According to ML-r2SCAN, the (0001) surface of Ti5Ga2C3 [R-3m] has an E_ads(H) from r2SCAN of -1.57 eV.
According to ML-r2SCAN, the B_C–C_B double antisite in tetragonal Pt2YB2C [I4/mmm] (charge: 0) has a close anti-site pair energy of 0.45 eV.
At the ML-r2SCAN level, the (001) surface of Ti2CoSb [P4/mmm] shows a surface formation energy of 0.83 J m⁻².
At the ML-r2SCAN with HSE06's shift level, non-crystalline Ta-B-O (cation ratio Ta:B = 94:6) (remark: a learned potential made the glass; this method failed a lab check) shows an estimated Tauc optical gap of 4.68 eV.
At the ML-r2SCAN level, tetragonal W3Sc3Li12I6N11 [I4_1/a] shows a hole mass of 2.37 m_0.
According to ML-r2SCAN, the Pd2B/Si(110) interface, with segregated Se has an interfacial energy per unit area (γ_int) of 0.06 J m⁻².
At the ML-r2SCAN+rVV10 level, the Bi2O2Se(112)/BeSe(110) interface (remark: this method failed a lab check) shows a work of separation per unit area of 0.55 J m⁻².
At the ML-r2SCAN+rVV10 level, In4SnSe2S6 [R3m] shows a conduction-band effective mass of 0.166 m_0.
According to ML-r2SCAN+rVV10, V_Sc^{0} in rhombohedral ScYTe3 [R3m] (Sc-rich conditions) has an E_f of 5.50 eV.
According to ML-r2SCAN with HSE06's shift, non-crystalline Si23.4Ca17O51.3N8.3 (remark: a learned potential made the glass; this method failed a lab check) has an estimated Tauc optical gap of 5.68 eV.
At the ML-r2SCAN+rVV10 level, the Fe(110)/Hf(0001) interface (remark: this method failed a lab check) shows a work of separation per unit area of 4.63 J m⁻².
At the ML-r2SCAN+rVV10 with HSE06 band edges level, Zn(0001) on top of CaSO4(001) (remark: this method failed a lab check) shows an n-SBH of 3.62 eV.